platinum(100) (Fm-3m) on a potassium bismuthide (0001) (P63/mmc) substrate; ML-r²SCAN+rVV10 (remark: this method failed a lab check); work of separation 1.70 J/m²
BaCa2As2(10-10) (P-3m1), from the bulk band edges; ML-HSE; ionization energy 3.30 eV
NaCr2Br7(011) (Imma); ML-r²SCAN; surface energy 0.13 J/m2
junction between Al0.25Ga0.75As and InAs0.0625P0.9375 grown on InP(110); ML-HSE06 + SOC (remark: this method failed a lab check); electron barrier from the first layer into the second 0.04 eV
Fe3O3(VO4) (R3m), (11-20) surface plane; an ML model of the study of adsorption in HSE06+D4 (starting from r²SCAN+rVV10's structures); adsorption energy of CO by HSE06+D4 -0.71 eV
SrGaAlSe4 (P4/nbm), (100) surface, from the bulk band edges; ML-HSE; ionization energy 6.67 eV
melt-quenched amorphous Ge3Se27Te70; ML-r²SCAN+rVV10 (remark: a learned potential made the glass); density 5.39 g/cm³
amorphous alumina–RuMo interface; ML-r²SCAN (remark: a learned potential made the glass; this method failed a lab check); effective work function 4.16 eV
Si2CO6 (I41/a), (110) surface; ML-r²SCAN+rVV10; ionization energy 7.98 eV
BaSn2O3 (C2/c), Al_Sn; ML-r²SCAN with HSE06 band edges (remark: further charges may be stable); transition level above valence band (0/-1) 1.31 eV
LuBr(OH)2 (2L); ML-r²SCAN+rVV10 (remark: this method failed a lab check); work of separation 0.747 J/m²
La4SbAl2Se (P2/m); ML-r²SCAN+rVV10; energy of formation -1.10 eV/atom